Estimates, from a fitted model

Columns: ML-estimated Debye temperature θ_D [kelvin]; ML-estimated energy of formation [eV/atom]
Rh$_3$Br, 277 -0.12
LaAl$_3$Co, 371 -0.52
LiIr$_2$O$_4$, 332 -1.1
TaSe$_{0.86}$Te$_{1.14}$, 164 -0.62
PrCu3Nb4O12, 463 -2.5
Ca$_{0.1}$Sr$_{0.9}$Pd$_3$P, 226 -0.8
YGe2Ni2, 349 -0.70
DyCd2Cu9, 282 -0.12